Surrogate-model predictions

c-BN, nearest-neighbour configuration of one Sr atom in place of a host B atom and a single H interstitial by surrogate HSE06 -> binding energy (positive if they attract) (Fermi level at the valence band's top) 1.09 eV
crystalline InGaZnO4, with Ga and Zn ordered in rows, nearest-neighbor pair of a missing In atom and substitutional Si on the Ga sublattice by surrogate HSE06 -> binding energy with the Fermi level at mid-gap 1.06 eV
ZB GaAs, K_Ga-V_Ga pair by estimated HSE06 -> charge-conserving binding energy for K_Ga(-1) + v_Ga(-1) → K_Ga–v_Ga(-2) 1.24 eV
cubic diamond (C), As_C-Ga_C complex by ML-HSE06 -> binding energy (positive if they attract) (Fermi level at the valence band's top) 0.09 eV
zinc-blende GaP [F-43m], I substituting for P paired with S on the P site by ML-HSE06 -> binding energy (Fermi level at the conduction band's bottom) 0.12 eV
rutile SnO2, one S atom in place of a host O atom in the first coordination shell of one Cl atom in an interstitial position by ML-predicted HSE06 -> binding energy (attraction positive) for S_O(+6) + Cl_i(+1) → S_O–Cl_i(+7) -1.09 eV
cubic Y2O3 [Ia-3], Hf at an Y site next to Ni at an Y site by ML-estimated HSE06 -> association energy for Hf_Y(+1) + Ni_Y(+1) → Hf_Y–Ni_Y(+2) -0.06 eV
4H-SiC, one Pd atom in place of a host Si atom in the first coordination shell of Au on the C sublattice by surrogate HSE06 -> E_B (neutral) 1.92 eV
hexagonal La2O3, interstitial N paired with one Al atom in place of a host La atom at nearest-neighbour distance by ML-predicted HSE06 -> binding energy, neutral complex from neutral partners 0.5 eV
sinoite (Si2N2O), Na at an interstitial site directly beside Nb at a site normally held by Si by ML-HSE06 -> binding energy (positive if they attract) (between neutral defects) 2.81 eV
germanium, F substituting for Ge paired with a Ge interstitial by ML-predicted HSE06 -> binding energy with pair and constituents neutral 3 eV
rock-salt MgO, extra, interstitial iron atom beside carbon replacing a magnesium atom by surrogate HSE06 -> binding energy of the complex formed via C_Mg(+2) + Fe_i(+2) → C_Mg–Fe_i(+4) 0 eV
monoclinic ZrO2, nearest-neighbor pair of an extra, interstitial nitrogen atom and a Zn_Zr substitution by surrogate HSE06 -> binding energy of the complex formed via Zn_Zr(0) + N_i(+3) → Zn_Zr–N_i(+3) 1.97 eV
monoclinic HfO2 [P21/c], F on O's site next to interstitial Li by surrogate HSE06 -> neutral complex dissociation energy 0.73 eV
wurtzite GaN [P63mc], first-neighbour pair formed by Y on the Ga sublattice and a single Li atom replacing Ga by ML-estimated HSE06 -> energy gain upon Li_Ga(-2) + Y_Ga(0) → Li_Ga–Y_Ga(-2) 0.16 eV
β-Ga2O3, substitutional Cl on the O site paired with an interstitial Cr atom at nearest-neighbour distance by ML-HSE06 -> binding energy (positive if they attract) (Cl_O(+1) + Cr_i(+2) → Cl_O–Cr_i(+3)) -0.88 eV